Estimates, from a fitted model

Importantly, the ML-estimated enthalpy of formation of ThNi3 is -0.38 eV/at..

Importantly, the ML-estimated enthalpy of formation of PuSn (Pm-3m) is -0.63 eV/at..